Machine-learning estimates, not calculations

θ-Al2O3, Zn-on-Al substitution with Mo on the Al sublattice as its nearest neighbour; ML-estimated HSE06 (remark: shallow levels aren't counted); ε(0/-1) referenced to the valence band edge 4.27 eV